Estimated by a model fitted to DFT

The nearest-neighbour pair of interstitial Li and one Ti atom in place of a host Al atom in alpha-Al2O3 was studied in ML-HSE06 (remark: shallow levels aren't counted), where its transition level above valence band (0/-2) equals 7.86 eV.
Within ML-predicted r2SCAN, the 0 state of W in interstitial configuration in tetragonal ZrO2 is found to have a migration barrier of 1.81 eV.
S substituting for O immediately neighbouring a single N atom replacing O in polar orthorhombic HfO2 was studied in ML-HSE06 (remark: shallow levels aren't counted), where its +1/-1 transition level relative to the CBM (downward) equals 3.23 eV.
A single Hf atom replacing Ga in the first coordination shell of As occupying one Ga site in β-Ga2O3 was studied in ML-HSE06, where its binding energy of the neutral pair equals 0.19 eV.
Se on O moving with a neighbouring V_O carrying total charge 0 in anatase TiO2 was studied in estimated r2SCAN, where its migration enthalpy equals 2.75 eV.
Within estimated HSE06, a complex of a Mo_Ca substitution and a Cu interstitial in fluorite CaF2 (remark: shallow levels aren't counted) is found to have a transition level above valence band (+2/+1) of 5.44 eV.
A complex of the Cl interstitial and the Ge-on-Ga substitution at nearest-neighbour separation in α-GaN was studied in estimated HSE06, where its association energy for Ge_Ga(+1) + Cl_i(0) → Ge_Ga–Cl_i(+1) equals 0.07 eV.
Within surrogate r2SCAN, migration of interstitial manganese in SiC (F-43m) (3C, charge 0) is found to have a migration barrier of 2.44 eV.
N on O's site next to Te on O's site in rutile GeO2 was studied in estimated HSE06 (remark: shallow levels aren't counted), where its +1/0 thermodynamic level below the CBM equals 1.56 eV.
The first-neighbour pair formed by the F_i defect and Cu at an interstitial site in α-quartz SiO2 was studied in ML-estimated HSE06 (remark: shallow levels aren't counted), where its transition level above valence band (0/-2) equals 6.74 eV.
Interstitial Co next to interstitial H in wurtzite BeO (P63mc) was studied in ML-HSE06 (remark: shallow levels aren't counted), where its ε(+3/+2) referenced to the valence band edge equals 2.67 eV.
Carbon on the oxygen site next to tin at a lanthanum site in hexagonal La2O3 was studied in estimated HSE06, where its binding energy of the complex formed via C_O(0) + Sn_La(+1) → C_O–Sn_La(+1) equals 1.64 eV.
Within ML-estimated HSE06, a complex of the Be interstitial and the P-on-Si substitution at nearest-neighbour separation in diamond cubic Si (Fd-3m) is found to have a binding energy when E_F lies at mid-gap of 0.28 eV.
Within ML-estimated HSE06, S in place of one C atom next to an extra, interstitial Li atom in diamond (remark: shallow levels aren't counted) is found to have a ε(+3/+2) above the valence band maximum of 0.65 eV.
C on the O site beside Be replacing an Al atom in rhombohedral LaAlO3 (R-3c) was studied in surrogate HSE06 (remark: shallow levels aren't counted), where its transition level above valence band (-2/-3) equals 3.75 eV.
La on the Mg sublattice and Mn at a site normally held by Mg on neighbouring sites in MgO (Fm-3m) was studied in ML-predicted HSE06 (remark: shallow levels aren't counted), where its +1/0 level relative to the VBM equals 5.24 eV.